Machine-learning estimates, not calculations

Q: What does surrogate HSE give for a defect pair of a B atom occupying a Hf lattice site and a Sr atom occupying a Hf lattice site in orthorhombic HfO2 in Pca2_1?
A: The binding energy (positive if they attract) (Fermi level at the conduction band's bottom) is -0.34 eV.